1. RbY(TeO$_{3}$)$_{2}$ (Pnma), temperature: 300: ML-r²SCAN isotope-pure κ$_{ph}$ at room temperature, averaged over directions (BTE, r2SCAN) 1.0 W/(m·K)